Rough figures, taken from calculations and perturbed at random.

At the approximate r2SCAN meta-GGA level, the activation energy for diffusion (Ea) for diffusion of Ti-site Ag via Ti vacancies in hcp Ti is 2.85 eV.
Our approximate r2SCAN meta-GGA estimate of the activation energy for diffusion (Ea) for diffusion of Al-site Cr via Al vacancies in fcc Al (remark: The lowest form has the vacancy as far from the guest as the definition allows, so they may repel, and be kept together only by the definition) is about 2.05 eV.
If approximate r2SCAN meta-GGA is used for diffusion of Ni-site Nb via Ni vacancies in fcc Ni, the resulting activation energy for diffusion (Ea) is 2.10 eV.
With approximate r2SCAN meta-GGA, the activation energy for diffusion (Ea) for diffusion of Rh-site Ga via Rh vacancies in fcc Rh is about 2.94 eV.
We consider Nb migration by the vacancy mechanism in Pt (Fm-3m, fcc, on Pt's site, paired with a vacancy of Pt) (remark: The lowest form has the vacancy as far from the guest as the definition allows, so they may repel, and be kept together only by the definition), for which the approximate r2SCAN meta-GGA activation energy for diffusion (Ea) is 2.58 eV.
According to approximate r2SCAN meta-GGA, the activation energy for diffusion (Ea) for diffusion of Ag-site Cu via Ag vacancies in fcc Ag equals 1.28 eV.
In the case of diffusion of Co-site Pd via Co vacancies in hcp Co, the activation energy for diffusion (Ea) from approximate r2SCAN meta-GGA is 2.6 eV.
Applied to diffusion of Nb-site Co via Nb vacancies in bcc Nb, approximate r2SCAN meta-GGA gives the activation energy for diffusion (Ea) as about 4.1 eV.
The activation energy for diffusion (Ea) that approximate r2SCAN meta-GGA assigns to W migration by the vacancy mechanism in Ru (P63/mmc, hcp, on Ru's site, paired with a vacancy of Ru) is 5.6 eV.
